{"compound": "monolayer MoSe2 on CoSi2(111)", "method": "ML-r2SCAN+rVV10 with HSE06 band edges", "remark": "this method failed a lab check", "electron injection barrier [eV]": 1.23}
{"compound": "AgSeO3F", "space_group": "#20", "system": "O-on-F antisite, at the chemical potential limit most favorable to the defect", "method": "ML-r2SCAN with HSE06 band edges", "remark": "further charges may be stable", "formation energy ΔEf with the Fermi level at the center of the bandgap [eV]": 0.34}
{"compound": "La3CuGeS7", "space_group": "P63", "system": "Al on Ge's site", "method": "ML-r2SCAN+rVV10 with HSE06 band edges", "remark": "further charges may be stable", "transition level ε(-/0) measured from the VBM [eV]": 0.30}
{"compound": "SrB2S4", "space_group": "#66", "system": "(011) surface, from the bulk band edges", "method": "ML-r2SCAN", "E_vac − E_VBM [eV]": 6.29}
{"compound": "RbAgMgSnS4", "space_group": "P31", "method": "ML-HSE06", "predicted Eg [eV]": 2.63}
{"compound": "Li(110)/Mg2SiO4(100) stack", "method": "ML-r2SCAN+rVV10 with HSE06 band edges", "electron injection barrier [eV]": 1.62}
{"compound": "HfTi2Mo", "space_group": "#216", "method": "ML-r2SCAN", "heat of formation [eV atom⁻¹]": 0.06}
{"compound": "BC2NH8I2Br", "space_group": "#1", "method": "ML-r2SCAN", "ion-clamped dielectric constant (r²SCAN)": 3.41}
{"compound": "cubic SrN2O6(100) covered by cubic InP(110)", "method": "ML-r2SCAN+rVV10", "remark": "this method failed a lab check", "interfacial work of separation [J/m2]": 0.33}
{"compound": "CsLaTe2", "space_group": "#166", "system": "substitutional Zr on the La site", "method": "ML-DD-RSH-CAM", "remark": "further charges may be stable", "transition level ε(0/+) measured from the VBM [eV]": 1.96}
{"compound": "CaTl2HfO6", "space_group": "#5", "system": "(22-1) surface", "method": "ML-r2SCAN", "surface energy σ [J/m2]": 0.93}
{"compound": "Cr3Al2Si4", "space_group": "#63", "method": "ML-r2SCAN, quasi-harmonic to first order", "r²SCAN orientation-averaged coefficient of linear thermal expansion at room temperature [ppm/°C]": 9.0}
{"compound": "Ta7Ni3W5", "space_group": "P21/m", "method": "ML-PBEsol", "bulk resistivity at room temperature [μΩ·cm]": 45.1}
{"compound": "La2Sn5/Si(001) stack, with Pt segregation", "method": "ML-r2SCAN", "interfacial energy σ [J/m2]": 0.22}
{"compound": "a-TiGeSe (atomic ratio Ti:Ge:Se = 9:46:45)", "method": "ML-r2SCAN", "remark": "a learned potential made the glass", "static dielectric constant": 21.5}
{"compound": "orthorhombic BaBr2(001) covered by cubic TbMg(100)", "method": "ML-r2SCAN+rVV10", "remark": "this method failed a lab check", "interfacial work of separation [J/m2]": 0.64}